Be₂AsI (I4̄2d) | ML-r²SCAN+rVV10 shifted to the HSE06 gap | n_∞: 2.5
RuCa₂O₅ (P1̄) | ML-r²SCAN shifted to the HSE06 gap | n_∞: 2.4
KCo3Fe(PO4)3 (Pnnm) | ML-r²SCAN+U shifted to the HSE06 gap | n_∞: 1.7
Lu₂NaI₆ (P1̄) | ML-r²SCAN+rVV10 shifted to the HSE06 gap | n_∞: 2.2
PdMgF₄ (Imm2) | ML-r²SCAN shifted to the HSE06 gap | n_∞: 1.59
BiSrRbSe₃ (P2₁/m) | ML-r²SCAN+rVV10 shifted to the HSE06 gap | n_∞: 2.6
Ce₂TlBr₇ (Pnma) | ML-r²SCAN+U shifted to the HSE06 gap | n_∞: 1.9
ZnKGeP₂S₈ (C2) | ML-r²SCAN shifted to the HSE06 gap | n_∞: 2.2
Cu2CdO4 (P2/c) | ML-r²SCAN+U shifted to the HSE06 gap | n_∞: 2.6
ZrCu₂Te₂S (C2/m) | ML-r²SCAN shifted to the HSE06 gap | n_∞: 3.4
K2Cr3O9(MoO3) (P21/c) | ML-r²SCAN shifted to the HSE06 gap | n_∞: 2.0
Ag₇LiNa₈As₁₆ (Pna2₁) | ML-r²SCAN shifted to the HSE06 gap + spin-orbit coupling | n_∞: 3.4
YHBr2 (Pmmm) | ML-r²SCAN+rVV10 shifted to the HSE06 gap | n_∞: 2.0
NbNpNa₂N₄ (P2/m) | ML-r²SCAN shifted to the HSE06 gap | n_∞: 2.8
SrRb₂Cl₄ (Pbam) | ML-r²SCAN+rVV10 shifted to the HSE06 gap | n_∞: 1.58
BiYLa₂F₁₂ (R3̄m) | ML-r²SCAN shifted to the HSE06 gap | n_∞: 1.6